crystal & symmetry & method & remark & highest-frequency Γ mode without LO–TO splitting [1/cm] \\
\hline
LiInPb$_2$S$_6$ & Cc & ML-HSEsol & without LO-TO splitting & 400 \\
B$_5$PS & P6$_3$mc & ML-r2SCAN & without LO-TO splitting & 1020 \\